According to ML-r²SCAN+rVV10, single-layer WSi2N4 supported on Ni(111) has a unrelaxed work of separation of 0.51 J/m². At the ML-r²SCAN+rVV10 level, monolayer MoSi2N4 on NiAl(110) shows a unrelaxed work of separation of 0.33 J/m². At the ML-r²SCAN+rVV10 level, monolayer WSe2 on TiSe2 shows a unrelaxed work of separation of 0.29 J/m². According to ML-r²SCAN+rVV10, single-layer BiOBr supported on Tl(10-10) has a unrelaxed work of separation of 0.31 J/m².